ML estimates for known or invented materials.

* HfO$_{32}$Se$_8$Te$_7$ (space group P1): ML-DFT-HSE06 predicted energy gap 4.36 eV
* Au(111) on TaB(101) (CrB structure): ML-r2SCAN+rVV10 (remark: this method failed a lab check) ideal work of separation 2.96 J/m^2